# Learned estimates of DFT results for materials that may not exist

1. Nd7Pd2As2 [Imm2]: ML-DFT-r2SCAN least unscreened plasma energy over polarisations 1.2 eV
2. Sr4MgIn7AgIr [P-4m2]: ML-DFT-r2SCAN least unscreened plasma energy over polarisations 2.4 eV
3. YHfCu2 [P4/mmm]: ML-DFT-r2SCAN least unscreened plasma energy over polarisations 3.0 eV
4. Ti4CoNi3 [P4/mmm]: ML-DFT-r2SCAN least unscreened plasma energy over polarisations 3.3 eV
5. La2PdAl7 [P-4m2]: ML-DFT-r2SCAN least unscreened plasma energy over polarisations 2.2 eV
6. ZrPt2Ga2 [I4/mmm]: ML-DFT-r2SCAN least unscreened plasma energy over polarisations 4.6 eV
7. Sc16Tl2Ge3As6Se3S2 [Amm2]: ML-DFT-r2SCAN least unscreened plasma energy over polarisations 1.6 eV
8. V7Ga2Fe5Co2Ru4 [I4/mmm]: ML-DFT-r2SCAN least unscreened plasma energy over polarisations 1.9 eV
9. Cu2AgMg2 [C2/m]: ML-DFT-r2SCAN least unscreened plasma energy over polarisations 7.6 eV
10. ScHfIrIn [P4mm]: ML-DFT-r2SCAN least unscreened plasma energy over polarisations 3.2 eV
11. Nb5Rh6Te [Cmmm]: ML-DFT-r2SCAN least unscreened plasma energy over polarisations 3.1 eV
12. La2RuSn [P21/m]: ML-DFT-r2SCAN least unscreened plasma energy over polarisations 1.9 eV
13. Hf2Zr4Co2Cu5Pt [P4/m]: ML-DFT-r2SCAN least unscreened plasma energy over polarisations 2.2 eV
14. Al12PtZn3 [P4/mmm]: ML-DFT-r2SCAN least unscreened plasma energy over polarisations 7.0 eV
15. CaRh4Sn2Si [P4/mmm]: ML-DFT-r2SCAN least unscreened plasma energy over polarisations 3.6 eV
16. La3MnCu2 [Cmmm]: ML-DFT-r2SCAN least unscreened plasma energy over polarisations 3.0 eV
17. LaPd2SbAs [P4/nmm]: ML-DFT-r2SCAN least unscreened plasma energy over polarisations 2.5 eV
18. ZrTi2Ru [P2/m]: ML-DFT-r2SCAN least unscreened plasma energy over polarisations 3.1 eV
19. SrAu4Sn [C2/m]: ML-DFT-r2SCAN least unscreened plasma energy over polarisations 3.6 eV
20. Sc4MoCu3 [Pmmm]: ML-DFT-r2SCAN least unscreened plasma energy over polarisations 3.4 eV
21. Y2Fe3Ru [P2/c]: ML-DFT-r2SCAN least unscreened plasma energy over polarisations 2.4 eV
22. Hf5In2Ga [I4/mmm]: ML-DFT-r2SCAN least unscreened plasma energy over polarisations 3.0 eV
23. Ni3IrP2 [C2/m]: ML-DFT-r2SCAN least unscreened plasma energy over polarisations 2.6 eV
24. Si3Pd2Ru2Rh3 [Pmma]: ML-DFT-r2SCAN least unscreened plasma energy over polarisations 2.5 eV